Machine-learning estimates, not calculations

Formula & Symmetry & System & Functional & Remark & Result \\
\hline
o-HfO2 & Pca21 & substitutional C on the O site as a nearest neighbour of I occupying one O site & surrogate HSE06 & shallow levels aren't counted & energy of the -1/-3 transition below the conduction band bottom 0.68 eV \\
cubic BAs & F-43m & C on B's site next to interstitial H & ML-HSE06 & shallow levels aren't counted & transition level below conduction band (+1/0) 1.76 eV \\
silicon & - & single F interstitial in the first coordination shell of the Fe interstitial & ML-HSE06 & shallow levels aren't counted & +2/+1 transition level relative to the CBM (downward) 1.04 eV \\
Hf0.5Zr0.5O2 in hafnia's polar orthorhombic form, with Hf and Zr in alternate (001) planes & - & Na substituting for Zr directly beside one Ba atom in place of a host Zr atom & ML-predicted HSE06 & shallow levels aren't counted & transition level below conduction band (0/-1) 4.63 eV \\
4H-SiC & - & substitutional Mg on the Si site paired with the Ag_C substitutional defect at nearest-neighbour distance & estimated HSE06 & shallow levels aren't counted & +1/0 level below the conduction band minimum 2.17 eV \\
wurtzite GaN & P63mc & nearest-neighbour pair of the H interstitial and an interstitial O atom & ML-predicted HSE06 & shallow levels aren't counted & +1/-1 level below the conduction band minimum 1.17 eV \\
ceria (CeO2) & - & single Na interstitial paired with B substituting for Ce at nearest-neighbour distance & ML-HSE06 & shallow levels aren't counted & +1/0 transition level relative to the CBM (downward) 2.56 eV \\
wurtzite AlN & - & Cd_Al-Si_Al complex & ML-estimated HSE06 & shallow levels aren't counted & distance of the +1/0 level below the conduction band 5.13 eV \\
CaF2 & Fm-3m & Li_Ca-Zr_Ca pair & surrogate HSE06 & shallow levels aren't counted & ε(0/-1) measured down from the conduction band edge 1.33 eV \\
wurtzite ZnO & - & interstitial C atom directly beside an extra Mn atom between lattice sites & surrogate HSE06 & shallow levels aren't counted & depth of the +1/0 level below the CBM 0.13 eV \\